## ScCuS₂ (C2/m)
ML-r²SCAN results
remark: without LO-TO splitting
top zone-centre optical mode: 359 1/cm

## TaScZn₂O₆ (P6̄m2)
ML-r2SCANh results
remark: without LO-TO splitting
top zone-centre optical mode: 802 1/cm

## Ba2TiMnS3O3 (C2/m)
ML-r2SCAN+U results
remark: without LO-TO splitting
top zone-centre optical mode: 717 1/cm

## CaNaSb (F4̄3m)
ML-r2SCAN+rVV10 results
remark: without LO-TO splitting
top zone-centre optical mode: 180 1/cm

## TlBr₂ (I4₁/a)
ML-r2SCAN+rVV10 results
remark: without LO-TO splitting
top zone-centre optical mode: 191 1/cm

## InPbNaF₆ (P4₂nm)
ML-r²SCAN results
remark: without LO-TO splitting
top zone-centre optical mode: 490 1/cm

## Ni₁₂SrB₆ (R3̄m)
ML-r²SCAN results
remark: without LO-TO splitting
top zone-centre optical mode: 629 1/cm

## AlAgSi₂O₆ (C2/c)
ML-r²SCAN results
remark: without LO-TO splitting
top zone-centre optical mode: 1127 1/cm

## CeTe2O6 (P21/c)
ML-r²SCAN results
remark: without LO-TO splitting
top zone-centre optical mode: 755 1/cm

## Sn₇In₁₅MnF₄₇ (P2/m)
ML-r2SCAN+U results
remark: without LO-TO splitting
top zone-centre optical mode: 504 1/cm

## Ba2FeUO6 (P21/c)
ML-r2SCAN+U results
remark: without LO-TO splitting
top zone-centre optical mode: 717 1/cm

## BiSc₂Te (P6₃/mmc)
ML-r2SCAN+rVV10 results
remark: without LO-TO splitting
top zone-centre optical mode: 230 1/cm

## Cu₂CaO₂ (I4₁/amd)
ML-r²SCAN results
remark: without LO-TO splitting
top zone-centre optical mode: 617 1/cm

## Ir₃FeO₈ (P6₃mc)
ML-r²SCAN results
remark: without LO-TO splitting
top zone-centre optical mode: 700 1/cm

## Co₈MnF₂₇ (I4₁/a)
ML-r2SCAN+U results
remark: without LO-TO splitting
top zone-centre optical mode: 674 1/cm

## BiYLa₂O₆ (P2₁/c)
ML-r²SCAN results
remark: without LO-TO splitting
top zone-centre optical mode: 571 1/cm

## AlCoNbLi (F4̄3m)
ML-r²SCAN results
remark: without LO-TO splitting
top zone-centre optical mode: 454 1/cm

## W₉Mg₂BaO₂₀ (C2/m)
ML-r2SCANh results
remark: without LO-TO splitting
top zone-centre optical mode: 839 1/cm

## La8Nb6V2PoB6O44 (P21/m)
ML-r2SCAN+rVV10 results
remark: without LO-TO splitting
top zone-centre optical mode: 1271 1/cm

## U₂N₂Te (I4/mmm)
ML-r²SCAN results
remark: without LO-TO splitting
top zone-centre optical mode: 527 1/cm

## Gd₂GeO₅ (C2/c)
ML-r2SCANh results
remark: without LO-TO splitting
top zone-centre optical mode: 836 1/cm

## Os₃Sr₂O₈ (C2/m)
ML-r²SCAN results
remark: without LO-TO splitting
top zone-centre optical mode: 670 1/cm

## CdCaGe₂P₄ (I4̄)
ML-r2SCANh results
remark: without LO-TO splitting
top zone-centre optical mode: 392 1/cm

## Y₇Te₂Se₆ (I4/mmm)
ML-r²SCAN results
remark: without LO-TO splitting
top zone-centre optical mode: 218 1/cm